Surrogate-model predictions

Q: What does estimated HSE give for the oxygen vacancy neighboring the vanadium interstitial in monoclinic gallium oxide?
A: The association energy (positive = bound) for V_O^× + vanadium_i^• ⇌ (V_O–vanadium_i)^• is 0.54 eV.

Q: What does surrogate r2SCAN give for W migration by the interstitial mechanism in ZrO2 (P21/c) (monoclinic, charge +3)?
A: The migration barrier is 2.73 eV.

Task: estimate the estimated HSE06 result for N on the As sublattice immediately neighbouring an extra Cu atom between lattice sites in zinc-blende GaAs.
Answer: binding energy of the +1 complex 0.19 eV

Q: What does estimated HSE06 give for substitutional Li on the Ga site next to Ti at a site normally held by Ga in wurtzite GaN (P63mc)?
A: The binding energy for Li_Ga(0) + Ti_Ga(+1) → Li_Ga–Ti_Ga(+1) is 0.36 eV.

Q: What does estimated HSE06 give for Ti in place of one Si atom beside Re at a Si site in beta-Si3N4 (remark: shallow levels aren't counted)?
A: The position of the +2/+1 level above the VBM is 0.91 eV.

Q: What does ML-predicted HSE06 give for Sc occupying one Ti site directly beside Cd at a site normally held by Ti in tetragonal SrTiO3 (remark: shallow levels aren't counted)?
A: The transition level above valence band (-1/-3) is 0.91 eV.

Task: estimate the ML-predicted HSE06 result for the Cu_Si-F_i complex in low quartz (SiO2).
Answer: binding energy of the complex formed via Cu_Si(-1) + F_i(0) → Cu_Si–F_i(-1) 1.48 eV

Task: estimate the ML-predicted HSE06 result for the Ti-on-Al substitution with an extra H atom between lattice sites as its nearest neighbour in wurtzite AlN.
Answer: stabilization energy of the pair in Ti_Al(+1) + H_i(-1) → Ti_Al–H_i(0) 1.43 eV

Q: What does surrogate r2SCAN give for C on interstitial sites in the 0 charge state in HfSiO4 (zircon-type)?
A: The migration energy is 1.7 eV.

Task: estimate the surrogate HSE06 result for a complex of a Hf-site vacancy and the vanadium interstitial in baddeleyite-type HfO2 (remark: shallow levels aren't counted).
Answer: (+2/+1) CTL above the VBM 0.92 eV

Task: estimate the ML-estimated HSE06 result for a nearest-neighbor pair of a H_i interstitial and a Sb atom occupying a Mg site in periclase (MgO).
Answer: binding energy (positive if they attract) (between neutral defects) 2.8 eV

Q: What does estimated HSE06 give for the O monovacancy as a nearest neighbour of a single C atom replacing O in bixbyite Sc2O3 (remark: shallow levels aren't counted)?
A: The 0/-1 level relative to the VBM is 4.15 eV.

Task: estimate the ML-HSE06 result for a nearest-neighbor pair of the hafnium vacancy and sodium at a hafnium site in HfZrO4 (Pc) (an ordered alloy).
Answer: equilibrium binding energy at the conduction band's bottom -1.3 eV

Task: estimate the surrogate HSE06 result for the nearest-neighbour pair of N at a site normally held by O and a single P atom replacing Al in alpha-Al2O3 (remark: shallow levels aren't counted).
Answer: energy of the -1/-3 transition above the valence band top 6.73 eV

Q: What does ML-estimated r2SCAN give for Re atom at an interstitial site carrying total charge +2 in La2O3 (hexagonal)?
A: The hopping barrier for long-range diffusion is 1.88 eV.

Task: estimate the ML-estimated HSE06 result for vanadium on the silicon site neighboring lutetium on the silicon site in 4H-silicon carbide (No. 186) (remark: shallow levels aren't counted).
Answer: transition level above valence band (+1/0) 0.37 eV

Task: estimate the ML-estimated HSE06 result for a single Cr interstitial and substitutional Ga on the Be site on neighbouring sites in wurtzite BeO (P63mc).
Answer: binding energy associated with Ga_Be(0) + Cr_i(0) → Ga_Be–Cr_i(0) 1.96 eV

Task: estimate the ML-predicted HSE06 result for an interstitial Co atom next to substitutional Al on the Zr site in zircon, ZrSiO4.
Answer: charge-neutral pair binding energy 5.5 eV

Task: estimate the ML-hybrid DFT (HSE06) result for a pair made of a substitutional tellurium dopant and the vanadium interstitial in c-silicon (remark: shallow levels aren't counted).
Answer: E$_{CBM}$ - E(+/0) 0.09 eV

Task: estimate the ML-HSE06 result for Re on Al's site next to Si on Al's site in rhombohedral LaAlO3.
Answer: binding energy with the Fermi level at the valence band's top -0.43 eV

Q: What does ML-estimated HSE06 give for B on Si's site next to O on Ge's site in zinc-blende SiGe (an ordered alloy)?
A: The charge-neutral pair binding energy is 1.19 eV.

Task: estimate the surrogate HSE06 result for Y substituting for In directly beside the Sc-on-In substitution in InGaZnO4 (P2/m) (an ordered alloy) (remark: shallow levels aren't counted).
Answer: +1/0 level below the conduction band minimum 2.88 eV

Task: estimate the ML-HSE06 result for a nearest-neighbor pair of an extra, interstitial F atom and Sr substituting for Ge in germanium.
Answer: fixed-charge binding energy for Sr_Ge(0) + F_i(-1) → Sr_Ge–F_i(-1) 1.17 eV

Task: estimate the surrogate HSE06 result for the nearest-neighbour configuration of the Ba_Y substitutional defect and In occupying one Y site in cubic Y2O3 (Ia-3).
Answer: binding energy in the neutral charge state 0.52 eV

Q: What does ML-estimated HSE06 give for mobile interstitial Ta [+2] in ZnTe (zinc-blende)?
A: The migration barrier is 1.23 eV.

Task: estimate the ML-estimated HSE06 result for the P-on-W substitution immediately neighbouring Sc occupying one W site in 2H-WS2.
Answer: reaction energy gain for P_W(-1) + Sc_W(-2) → P_W–Sc_W(-3) -0.63 eV

Q: What does surrogate HSE06 give for B on Sn's site next to Hf on Sn's site in alpha-SnO (P4/nmm)?
A: The fixed-charge binding energy for B_Sn(+1) + Hf_Sn(0) → B_Sn–Hf_Sn(+1) is 0.18 eV.

Q: What does estimated r2SCAN give for the +2 state of Pd on interstitial sites in BAs (zinc-blende)?
A: The long-range migration barrier is 1.79 eV.

Task: estimate the ML-HSE06 result for N interstitial in the -1 charge state in CdTe (F-43m) (zinc-blende).
Answer: kinetic barrier to long-range diffusion 1.02 eV

Task: estimate the surrogate HSE06 result for the B interstitial carrying total charge +1 in ZnO (wurtzite).
Answer: migration barrier 1.16 eV

Task: estimate the estimated HSE06 result for the complex formed by a vanadium interstitial and a hydrogen interstitial in cubic boron nitride.
Answer: binding energy (positive if they attract) (H_i(-1) + vanadium_i(+1) → H_i–vanadium_i(0)) 2.74 eV

Q: What does surrogate HSE06 give for Li substituting for Ga next to a P_As substitution in CuAu-I ordered InGaAs2 (an ordered alloy) (remark: shallow levels aren't counted)?
A: The energy of the -1/-2 transition above the valence band top is 0.34 eV.